# ML estimates for known or invented materials (not first-principles results)

an ML model of a dielectric-dependent hybrid + SOC run on β-Al0.5Ga1.5O3/β-Al1.25Ga0.75O3 on β-Al0.5Ga1.5O3(−201) (remark: this method failed a lab check) finished: valence band offset ΔEv (positive if lower in β-Al1.25Ga0.75O3) = 0.26 eV
an ML model of a dielectric-dependent hybrid + SOC run on junction between PbHfO3 and BiScO3, (001) orientation, at the in-plane lattice constant of SrTiO3 (remark: this method failed a lab check) finished: valence band offset ΔEv (positive if lower in BiScO3) = -0.01 eV
an ML model of a dielectric-dependent hybrid + SOC run on junction between BaZrxTi1−xO3 (x = 0.25) and KNbO3, (001) orientation, at the in-plane lattice constant of La0.5Y0.5Ga0.75In0.25O3 (remark: this method failed a lab check) finished: valence band offset ΔEv (positive if lower in KNbO3) = 0.02 eV
an ML model of a dielectric-dependent hybrid + SOC run on junction between KTaxNb1−xO3 (x = 0.75) and KTaxNb1−xO3 (x = 0.5), (001) orientation, at the in-plane lattice constant of SrZr0.5Hf0.5O3 (remark: this method failed a lab check) finished: valence band offset ΔEv (positive if lower in KTa0.5Nb0.5O3) = -0.02 eV
an ML model of a dielectric-dependent hybrid + SOC run on junction between β-(AlxGa1−x)2O3 (x = 0.375) and β-AlInxGa1−xO3 (x = 0.5), (001) orientation, at the in-plane lattice constant of β-In0.25Ga1.75O3 (remark: this method failed a lab check) finished: valence band offset ΔEv (positive if lower in β-AlIn0.5Ga0.5O3) = 0.00 eV
an ML model of a dielectric-dependent hybrid + SOC run on junction between PbTiO3 and LaAlO3, (001) orientation, at the in-plane lattice constant of KTaO3 (remark: this method failed a lab check) finished: valence band offset ΔEv (positive if lower in LaAlO3) = 1.06 eV
an ML model of a dielectric-dependent hybrid + SOC run on junction between SrTiO3 and AgNbO3, (001) orientation, at the in-plane lattice constant of SrZr0.5Hf0.5O3 (remark: this method failed a lab check) finished: valence band offset ΔEv (positive if lower in AgNbO3) = -0.32 eV
an ML model of a dielectric-dependent hybrid + SOC run on junction between LaInO3 and CaSnO3, (001) orientation, at the in-plane lattice constant of Ca0.5Pb0.5SnO3 (remark: this method failed a lab check) finished: valence band offset ΔEv (positive if lower in CaSnO3) = 0.95 eV
an ML model of a dielectric-dependent hybrid + SOC run on junction between KxAg1−xNbO3 (x = 0.5) and PbTixGe1−xO3 (x = 0.5), (001) orientation, at the in-plane lattice constant of BiSc0.75In0.25O3 (remark: this method failed a lab check) finished: valence band offset ΔEv (positive if lower in PbTi0.5Ge0.5O3) = -0.52 eV
an ML model of a dielectric-dependent hybrid + SOC run on junction between β-(AlxGa1−x)2O3 (x = 0.375) and β-(AlxGa1−x)2O3 (x = 0.75), (010) orientation, at the in-plane lattice constant of β-Ga2O3 (remark: this method failed a lab check) finished: valence band offset ΔEv (positive if lower in β-Al1.5Ga0.5O3) = 0.15 eV
an ML model of a dielectric-dependent hybrid + SOC run on junction between PbHfO3 and BaxSr1−xTiO3 (x = 0.5), (001) orientation, at the in-plane lattice constant of BiLuO3 (remark: this method failed a lab check) finished: valence band offset ΔEv (positive if lower in Ba0.5Sr0.5TiO3) = 0.35 eV
an ML model of a dielectric-dependent hybrid + SOC run on La0.5Y0.5ScO3/K0.5Ag0.5NbO3 on SrSnO3(001) (remark: this method failed a lab check) finished: valence band offset ΔEv (positive if lower in K0.5Ag0.5NbO3) = -0.45 eV
an ML model of a dielectric-dependent hybrid + SOC run on junction between YxBi1−xScO3 (x = 0.5) and SrSnO3, (001) orientation, at the in-plane lattice constant of PrScO3 (remark: this method failed a lab check) finished: valence band offset ΔEv (positive if lower in SrSnO3) = 1.57 eV
an ML model of a dielectric-dependent hybrid + SOC run on junction between BaSnO3 and BaxSr1−xHfO3 (x = 0.5), (001) orientation, at the in-plane lattice constant of Ba0.5Ca0.5Zr0.75Ti0.25O3 (remark: this method failed a lab check) finished: valence band offset ΔEv (positive if lower in Ba0.5Sr0.5HfO3) = -0.16 eV
an ML model of a dielectric-dependent hybrid + SOC run on PbZrO3/La0.5Bi0.5InO3 on PbZrO3(001) (remark: this method failed a lab check) finished: valence band offset ΔEv (positive if lower in La0.5Bi0.5InO3) = 0.19 eV
an ML model of a dielectric-dependent hybrid + SOC run on β-Al0.5In0.25Ga1.25O3/β-In0.5Ga1.5O3 on β-Ga2O3(010) (remark: this method failed a lab check) finished: valence band offset ΔEv (positive if lower in β-In0.5Ga1.5O3) = 0.05 eV